Neural-network predictions for possibly hypothetical materials (not first-principles results).

Within ML-r2SCAN, crystalline MoWCd2 on amorphous HfO2 with 4.5 O/nm² between them (remark: a learned potential made the glass; this method failed a lab check) is found to have an effective work function of 4.49 eV.
Within ML-r2SCAN, largely disordered ZnMg on a-HfO2 (remark: a learned potential made the glass; this method failed a lab check) is found to have an effective work function of 3.37 eV.
crystalline Mo3Zn on a-HfO2 was studied in ML-r2SCAN (remark: a learned potential made the glass; this method failed a lab check), where its effective work function equals 4.02 eV.
Within ML-r2SCAN, Pt on a-SiO2 (remark: a learned potential made the glass; this method failed a lab check) is found to have an effective work function of 5.15 eV.
Within ML-r2SCAN, CrIr on a-Al2O3 (remark: a learned potential made the glass; this method failed a lab check) is found to have an effective work function of 4.57 eV.
CaSc on a-Al2O3, with 7 interfacial O atoms per nm² was studied in ML-r2SCAN (remark: a learned potential made the glass; this method failed a lab check), where its effective work function equals 3.12 eV.
Within ML-r2SCAN, Mg3Ca on amorphous HfSiO4 with 7 O/nm² between them (remark: a learned potential made the glass; this method failed a lab check) is found to have an effective work function of 3.62 eV.
crystalline TaC on amorphous Al2O3 was studied in ML-r2SCAN (remark: a learned potential made the glass; this method failed a lab check), where its effective work function equals 3.80 eV.
RhW on amorphous HfO2 with 4.5 O/nm² between them was studied in ML-r2SCAN (remark: a learned potential made the glass; this method failed a lab check), where its effective work function equals 4.74 eV.
largely disordered TcZr on a-HfO2 was studied in ML-r2SCAN (remark: a learned potential made the glass; this method failed a lab check), where its effective work function equals 3.68 eV.
crystalline V3ZrN4 on a-ZrO2 was studied in ML-r2SCAN (remark: a learned potential made the glass; this method failed a lab check), where its effective work function equals 3.66 eV.
Within ML-r2SCAN, GaCu on a-ZrO2 (remark: a learned potential made the glass; this method failed a lab check) is found to have an effective work function of 4.01 eV.
crystalline TaZrN2 on a-Al2O3 was studied in ML-r2SCAN (remark: a learned potential made the glass; this method failed a lab check), where its effective work function equals 4.53 eV.
Within ML-r2SCAN, crystalline AlMo on a-HfO2 (remark: a learned potential made the glass; this method failed a lab check) is found to have an effective work function of 3.74 eV.
Within ML-r2SCAN, Mg on amorphous SiO2 (remark: a learned potential made the glass; this method failed a lab check) is found to have an effective work function of 3.37 eV.
crystalline HfNbC2 on a-ZrO2, with 2 interfacial O atoms per nm² was studied in ML-r2SCAN (remark: a learned potential made the glass; this method failed a lab check), where its effective work function equals 4.72 eV.